Machine-learning estimates, not calculations

HfO2 [Pca21], Sr on Hf's site next to interstitial Cr; estimated HSE; binding energy E<sub>b</sub> (isolated defects minus complex) for neutral defects: 5.7 eV
zinc-blende silicon carbide, C-Cl pair (CSi–ClC); surrogate HSE; binding energy E<sub>b</sub> (isolated defects minus complex) for C<sub>Si</sub>[0] + Cl<sub>C</sub>[+1] + e⁻ → (C<sub>Si</sub>-Cl<sub>C</sub>)[0]: 2.43 eV
wurtzite gallium nitride, Ag-Be pair (Ag<sub>Ga</sub>–Be<sub>i</sub>); estimated HSE; binding energy E<sub>b</sub> (isolated defects minus complex) for Ag<sub>Ga</sub>[-1] + Be<sub>i</sub>[+2] → (Ag<sub>Ga</sub>-Be<sub>i</sub>)[+1]: 1.91 eV
wurtzite aluminum nitride, La-O pair (La<sub>Al</sub>–O<sub>i</sub>); estimated HSE; binding energy E<sub>b</sub> (isolated defects minus complex) for La<sub>Al</sub>[0] + O<sub>i</sub>[0] → (La<sub>Al</sub>-O<sub>i</sub>)[0]: 0.65 eV